A fitted model's guesses (not calculations)

With ML-r2SCAN+rVV10 with HSE06 band edges, we obtain for Fm-3m Cs2SnCl6(111) on Fm-3m RbBr(100) a VBO (Cs2SnCl6 relative to RbBr) of -1.3 eV.

With ML-r2SCAN+rVV10 with HSE06 band edges, we obtain for P42/mmc PtS(112) covered by Fm-3m Xe(100) a VBO (Xe relative to PtS) of -2.9 eV.